Estimates, from a fitted model

For each compound: ML-estimated Debye temperature [K]; ML-estimated modulus of rigidity [GPa]
Ge7 Zr3 415 78
IrLaTe3 186 28
Cs2 Pd3 Se4 126 7.5
Al1 Pd2 Ta1 207 42
Mn2Ga2Sb2OF2 238 28
Ca₂AsHC₃ 320 21
In3 La1 Si2 (P6/mmm) 253 33
Ba1.4Sr0.6ZnSb2 199 21
Y2Si0.2Ge0.8O5 470 58
ZrSiSe4 (I41/amd) 255 26
Al8 Er1 Mn4 491 77
Ta₀.₅₄Ti₀.₄₆Se₂ 211 25
Ca₀.₂Pd₁.₈O 264 39
Cl4 Mn2 N4 Sn1 (P1̄) 209 12
Cu₁.₀₆₈Ag₀.₇₁₂Se 186 17
Ba1 Co5 264 34